Estimates, from a fitted model

Table. ML-estimated band gap [eV].
CeErNb4O13, 2.69
Ba5 O1 Se4, 3.11
Ag3S0.96Se0.04Br, 1.04
Cd0.71Hg0.29Te, 0.74
Tb2Se3, 1.77
Li2 O6 S1 Zr1 (Pnn2, #34), 5.55
In0.81Ga0.19As, 0.52
Cd1 S4 Si1 Tl2 (Pmn2_1, #31), 2.55
Br1 Cs3 S1, 3.65
H32Ge13C39N6, 2.71
Al1 Ca2 Gd1 Se5, 2.59
In2.55Sc0.45Fe5O12, 2.12
O13 Se2 Te2 Tm2, 3.78
Ag2 Hg1 S4 Si1, 2.20
Sr3Mg2ReHg4O12, 2.31
AgGa0.95Al0.05Se2 (I-42d, #122), 1.83
Fe0.46Ni1.54P2S6, 1.50
Cl2 Li1 Rb1, 8.24
Be0.3Zn0.7O, 4.17
BeZnSi1.9Ge0.1As4, 1.75
Na1 O2 Pr1, 4.55
LaCu0.4Te1.62F0.38, 1.04
Cs1 O8 Sb1 Se2, 4.03
Hg5AlInS8, 1.86